FGd4Na5O16Si4 in I-4, No. 82 by ML-r2SCAN -> maximum longitudinal piezoelectric stress coefficient 0.2 C/m2
CaMo4O16Sr2Zn in P3, No. 143 by ML-r2SCAN -> maximum longitudinal piezoelectric stress coefficient 0.2 C/m2
Ho2O10Sr5 in Cc, No. 9 by ML-r2SCAN -> maximum longitudinal piezoelectric stress coefficient 0.3 C/m2
CaSrZnP2 in Cmc21 by ML-r²SCAN+rVV10 and r²SCAN -> maximum longitudinal piezoelectric stress coefficient 1.3 C/m2
Ba3K4Se12Sn3Tl2 in P1, No. 1 by ML-r²SCAN+rVV10 and PBEsol+U -> maximum longitudinal piezoelectric stress coefficient 0.3 C/m2
Ag2BaGeOTe3 in P1, No. 1 by ML-r²SCAN+rVV10 and r²SCAN -> maximum longitudinal piezoelectric stress coefficient 0.6 C/m2
InLaN2 in I-42d, No. 122 by ML-r2SCAN -> maximum longitudinal piezoelectric stress coefficient 1.6 C/m2
MgSn3Ge3Se2O19 in P1 by ML-r2SCAN -> maximum longitudinal piezoelectric stress coefficient 0.5 C/m2
MgNa2Si in P-43m, No. 215 by ML-r2SCAN -> maximum longitudinal piezoelectric stress coefficient 0.1 C/m2
BBaCuO5Tb in P4bm, No. 100 by ML-r²SCAN+U and HSE06 -> maximum longitudinal piezoelectric stress coefficient 1.3 C/m2
B3Ca4NdO10 in Cm, No. 8 by ML-r²SCAN and HSE06 -> maximum longitudinal piezoelectric stress coefficient 0.9 C/m2
GeI2KLa3O10 in P312, No. 149 by ML-r2SCAN -> maximum longitudinal piezoelectric stress coefficient 0.6 C/m2
N8Sn5Sr2 in Pmn21, No. 31 by ML-r2SCAN -> maximum longitudinal piezoelectric stress coefficient 0.6 C/m2
AsRbSe2 in Cc, No. 9 by ML-r2SCAN -> maximum longitudinal piezoelectric stress coefficient 0.2 C/m2
As4Ba3P2Sr3 in P-62m, No. 189 by ML-r²SCAN+rVV10 and r²SCAN -> maximum longitudinal piezoelectric stress coefficient 0.1 C/m2
Ag3Al2Fe2S11Zn4 in I-4, No. 82 by ML-r²SCAN+rVV10 and r²SCAN -> maximum longitudinal piezoelectric stress coefficient 0.2 C/m2